# Machine-learning estimates for possibly hypothetical materials

CsK2BS3 (Pmmn), (010)-oriented surface | ML-r2SCAN+rVV10 | surface energy: 0.31 J/m2
NbIr on 3C-SiC(001) | ML-DFT-r2SCAN | interface energy: 1.65 J/m²
Co2CrZn (Fm-3m), (110)-oriented surface | ML-DFT-r2SCAN | surface energy: 2.26 J/m2
ScB12/Ge (111) | ML-r2SCAN with HSE06 band edges (remark: this method failed a lab check) | electron barrier: 0.53 eV
Ac3N3S (P4122) | ML-DFT-r2SCAN | hole mass: 1.39 m_e
ZrW2/Si (111) | ML-r2SCAN with HSE06 band edges (remark: this method failed a lab check) | electron barrier: 0.31 eV
SiC:H glass (54 at.% Si, 38 at.% C and 8 at.% H, 2.723 g/cc) | ML-r2SCAN+rVV10 (remark: a learned potential made the glass) | formation energy: 0.15 eV/atom
Be2Si2Sb3P (C2), Al incorporated on the Be sublattice (AlBe) | ML-r2SCAN+rVV10 with HSE06 band edges (remark: further charges may be stable) | transition level above valence band (+1/0): 0.99 eV
Ge (I41/amd), dilute Co solute | ML-DFT-r2SCAN | heat of solution from its element: 0.81 eV
In2Si7Ni6Ir3Pd8 (P-3m1) | ML-DFT-HSE06 | estimated band gap: 0.00 eV
amorphous Hf67La33 oxynitride with 10% N | ML-r2SCAN+rVV10 (remark: a learned potential made the glass) | formation energy: -3.54 eV/atom
ZnTe/HgxCd1−xS (x = 0.6875) interface on a (110) GaSb substrate | ML-HSE06 + spin-orbit coupling (remark: this method failed a lab check) | electron barrier from the first layer into the second: -1.58 eV
Cs3Rb2Be2P3 (R-3) | ML-DFT-HSE06 | electronic permittivity: 4.40
Nb9In2GaN18 (Pnma) | ML-DFT-HSE06 | electronic permittivity: 10.3
GdGa4 (Imma), (001)-oriented surface | ML-DFT-r2SCAN | surface energy: 0.94 J/m2
MgSe/In0.5625Ga0.4375As on InP(001) | ML-HSE06 + spin-orbit coupling (remark: this method failed a lab check) | hole barrier from the first layer into the second: -1.82 eV
Si24.4Al10.5B2.6O49.9N12.5 glass | ML-r2SCAN with HSE06's shift (remark: a learned potential made the glass; this method failed a lab check) | estimated Tauc gap: 5.85 eV
ScZrSe2 (Imm2) | ML-DFT-r2SCAN | shear modulus: 63 GPa
Ti8Bi9 (P4/nmm) | ML-DFT-r2SCAN | energy of formation: -0.21 eV/atom
KRb3Ra2Zn4O8 (P21) | ML-DFT-r2SCAN | mean electron mass: 0.36 m_e
Si22.5Al16.9O41.2N19.4 glass | ML-DFT-HSE06 (remark: a learned potential made the glass) | estimated gap with tail states: 4.53 eV
crystalline NbZrC2 on a-SiO2 | ML-DFT-r2SCAN (remark: a learned potential made the glass) | unrelaxed work of separation: 0.98 J/m²
TlY2Cu3O6 (C2/m) | ML-r2SCAN+U | bulk modulus: 116 GPa
ErGa3/Si (001) | ML-r2SCAN with HSE06 band edges (remark: this method failed a lab check; 4f levels left out) | electron barrier: 0.20 eV
La2ZnPtO6 (C2/m) | ML-DFT-r2SCAN | estimated band gap: 2.09 eV
amorphous Cu83P17 oxide | ML-r2SCAN+rVV10 (remark: a learned potential made the glass) | Young's modulus: 67 GPa
elemental manganese (P4132), dilute limit of In doping | ML-DFT-r2SCAN | heat of solution from its element: 0.06 eV
SrxPb1−xHfO3 (x = 0.5)/BaxPb1−xSnO3 (x = 0.5) interface on a (001) SrTiO3 substrate | an ML model of a dielectric-dependent hybrid + spin-orbit coupling (remark: this method failed a lab check) | hole barrier from the first layer into the second: 0.81 eV
CaSn2O4 (P21/c), vacancy-mediated Ca self-diffusion, ion charge: 2, path: the easiest | ML-HSE06 on a learned potential's paths | migration barrier: 1.82 eV
distrontium iridium tetroxide (P4/mmm) | ML-DFT-r2SCAN | shear modulus: 43.8 GPa
tetragonal Pa (110) contact on HfO2 (010) [Pbca] | ML-r2SCAN+rVV10 with HSE06 band edges (remark: this method failed a lab check) | electron barrier: 1.20 eV
NaLiF2 (R-3m) | ML-DFT-HSE06 | estimated band gap: 9.74 eV